Approximate values from a learned model (not calculations)

La5Sn2Se2 (space group Cmce) was studied in ML-r²SCAN+rVV10, where its interband ε2 (1.25 eV) equals 15.6.